Estimates, from a fitted model

# ML-estimated longitudinal sound velocity [km/s]; ML-estimated Young modulus [GPa]; ML-estimated mean atomic volume [Å³]
Cs2.98Ag0.02SbSe4 = 2.17 14.0 40.3
KSe = 3.23 22.5 35.3
Ga0.04Si0.96 = 8.1 131 20.5